Machine-learning estimates, not calculations

With ML-estimated DFT-r2SCAN, we obtain for In migration by the interstitial mechanism in HfO2 in P21/c (monoclinic, charge +1) a migration barrier of 2.37 eV.